Machine-learning estimates, not calculations

We ran estimated r2SCAN+rVV10 on R-3m B6P(0001) on Fddd Ag2SeO4(001) and found that its work of separation is 4.11 J/m².
We ran estimated r2SCAN+rVV10 on the C15 ScNi$_2$ (111)/thortveitite-type In$_2$Si$_2$O$_7$ (010) interface (remark: this method failed a lab check: work of separation) and found that its work of separation is 3.26 J/m².
When Pmmn Cu3Sn(100) on Fm-3m K2SiF6(111) is calculated with estimated r2SCAN+rVV10 (remark: this method failed a lab check: work of separation), the work of separation is 0.24 J/m².
When the tetragonal MoSi$_2$ (001)/trigonal ZrS$_2$ (0001) interface is calculated with estimated r2SCAN+rVV10 (remark: this method failed a lab check: work of separation), the work of separation is 0.8 J/m².
We ran estimated r2SCAN+rVV10 on the tetragonal HfH$_2$ (101)/pyroxene-type BiGaO$_3$ (010) interface (remark: this method failed a lab check: work of separation) and found that its work of separation is 0.34 J/m².
We ran estimated r2SCAN+rVV10 on the cubic Ni$_3$Ge (110)/rhombohedral NiS (11$\bar{2}$0) interface and found that its work of separation is 2.99 J/m².
When the rhombohedral RbYS$_2$ (0001)/rock-salt MgO (100) interface is calculated with estimated r2SCAN+rVV10, the work of separation is 0.15 J/m².
When the α-V$_3$S (110)/cubic ScPtSb (110) interface is calculated with estimated r2SCAN+rVV10 (remark: this method failed a lab check: work of separation), the work of separation is 2.27 J/m².
We ran estimated r2SCAN+rVV10 on the cubic LaNi$_2$ (110)/fcc Au (111) interface and found that its work of separation is 2.94 J/m².
We ran estimated r2SCAN+rVV10 on the cubic TiW (111) [bcc (111)]/hexagonal Ti$_5$Si$_3$ (0001) interface and found that its work of separation is 5.13 J/m².
We ran estimated r2SCAN+rVV10 on P63/mmc Hf(10-10) on I4/mcm W5Si3(100) and found that its work of separation is 3.6 J/m².
We ran estimated r2SCAN+rVV10 on the tetragonal Ta$_4$N$_5$ (001)/tetragonal SnO$_2$ (100) interface (remark: this method failed a lab check: work of separation) and found that its work of separation is 2.49 J/m².